Surrogate-model predictions

At the ML-estimated r2SCAN+rVV10 level, the 3C-Ag(111)/polar orthorhombic ZrO2(100) interface (remark: this method failed a lab check: work of separation) shows a work of separation of 0.7 J/m². According to ML-estimated r2SCAN+rVV10, the tetragonal CuAl2(101)/Co2Si-type Ni2Ge(101) interface has a work of separation of 3.09 J/m². At the ML-estimated r2SCAN+rVV10 level, the orthorhombic Nb2B3(010)/orthorhombic MoGe2(001) interface shows a work of separation of 4.19 J/m². According to ML-estimated r2SCAN+rVV10, P21212 Pd7Se4(010) on P4/mbm Hf3Si2(100) has a work of separation of 4.04 J/m². According to ML-estimated r2SCAN+rVV10, the anti-ThCr2Si2-type Gd2BiO2(001)/orthorhombic GeSe(100) interface (remark: this method failed a lab check: work of separation) has a work of separation of 1.79 J/m². According to ML-estimated r2SCAN+rVV10, the tetragonal NbAs(103)/body-centered cubic Ta(110) interface has a work of separation of 3.92 J/m². At the ML-estimated r2SCAN+rVV10 level, the hexagonal LiPd(0001)/tetragonal BaCu2O2(100) interface (remark: this method failed a lab check: work of separation) shows a work of separation of 1.21 J/m². At the ML-estimated r2SCAN+rVV10 level, Ce(001) on top of MoC(10−11) (tungsten carbide type) (remark: this method has passed no lab check, and failed one on pairs that react) shows a work of separation of 3.48 J/m². According to ML-estimated r2SCAN+rVV10, the cubic Cu3VS4(100)/cubic FeS2(100) interface has a work of separation of 1.03 J/m². At the ML-estimated r2SCAN+rVV10 level, the cubic V3Sn(111)/B2 HoHg(111) interface shows a work of separation of 3.03 J/m². At the ML-estimated r2SCAN+rVV10 level, CuPd(110) on Ga2O3(0001) (corundum structure) (remark: this method failed a lab check: a work of adhesion's change between two substrates) shows a work of separation of 1.52 J/m². According to ML-estimated r2SCAN+rVV10, the α-V3S(110)/orthorhombic Ir2Si(010) interface has a work of separation of 3.75 J/m². According to ML-estimated r2SCAN+rVV10, the hexagonal TiSe(10-10)/CuAu-type NbIr(101) interface has a work of separation of 2.39 J/m². At the ML-estimated r2SCAN+rVV10 level, P63/mmc Zr(10-10) on Pm-3m HoRh(110) shows a work of separation of 3.12 J/m². According to ML-estimated r2SCAN+rVV10, the hexagonal WN(0001)/rhombohedral MoB2(10-11) interface has a work of separation of 5.83 J/m². At the ML-estimated r2SCAN+rVV10 level, P-421c Pd4S(100) on Fd-3m LuRh2(110) shows a work of separation of 3.7 J/m². According to ML-estimated r2SCAN+rVV10, Fm-3m GeTe(110) on Fm-3m Rb2PtCl6(110) has a work of separation of 0.25 J/m². At the ML-estimated r2SCAN+rVV10 level, the orthorhombic V2B3(010)/MAX-phase Zr2InN(0001) interface shows a work of separation of 4.58 J/m². According to ML-estimated r2SCAN+rVV10, the C49 ZrSi2(010)/orthorhombic MgTi2O5(110) interface (remark: this method failed a lab check: work of separation) has a work of separation of 1.97 J/m². According to ML-estimated r2SCAN+rVV10, Pnma Ru4Si3(001) on Pnma Cr3C(011) has a work of separation of 4.95 J/m². According to ML-estimated r2SCAN+rVV10, P-3m1 Co2AlSi2(01-11) on Fm-3m NaCl(100) (remark: this method failed a lab check: work of separation) has a work of separation of 0.32 J/m². According to ML-estimated r2SCAN+rVV10, the rhombohedral AlF3(0001)/SnSe(100) [Pnma] interface has a work of separation of 0.21 J/m². According to ML-estimated r2SCAN+rVV10, the cubic YPo(100)/tetragonal Fe2B(001) interface has a work of separation of 2.21 J/m². According to ML-estimated r2SCAN+rVV10, the bct In(101)/tetragonal Ti4O5(101) interface has a work of separation of 2.25 J/m².